Estimated by a model fitted to DFT

When the R3̄c InBO₃(101̄4)/Cmc2₁ K₂S₃(100) interface is calculated with ML-r2SCAN+rVV10, the work of separation is 0.82 J/m². We ran ML-r2SCAN+rVV10 on the P6₃/mmc Lu(0001)/P6₃/mmc WS₂(0001) interface (remark: this method failed a lab check: work of separation) and found that its work of separation is 1.69 J/m².